ML estimates for real and hypothetical materials.

[ML-r2SCAN] a-S-Ge-Sb (28 at.% Ge and 16 at.% Sb, balance S) (remark: a learned potential made the glass): low-frequency dielectric constant = 14.5
[ML-r2SCAN] ScPd9In2 [P4/mmm]: ω_p = 3.95 eV